These calculated values have been blurred a little, so none is exact

HfO2 (Pca2_1, #29), substitutional Zr on the Hf site paired with substitutional Ti on the Hf site (ZrHf–TiHf) | approximate hybrid DFT (HSE06) | pairing energy (positive means attraction) for neutral defects: 0.12 eV
4H-SiC, C vacancy paired with substitutional P on the Si site (VC–PSi) | approximate hybrid DFT (HSE06) | pairing energy (positive means attraction) for P_{Si}[+1] + V_{C}[-1] -> (P_{Si}–V_{C})[0]: 1.29 eV
baddeleyite (ZrO2), substitutional Ga on the Zr site paired with substitutional Al on the Zr site (GaZr–AlZr) | approximate hybrid DFT (HSE06) | pairing energy (positive means attraction) for neutral defects: 1.31 eV
BN (F-43m, #216), H at an interstitial site paired with the N vacancy (H_{i}–V_{N}) | approximate hybrid DFT (HSE06) (remark: v_N–H_i can rearrange into a lower defect; v_N can rearrange into a lower defect) | pairing energy (positive means attraction) for V_{N}[+1] + H_{i}[0] -> (V_{N}–H_{i})[+1]: 4.21 eV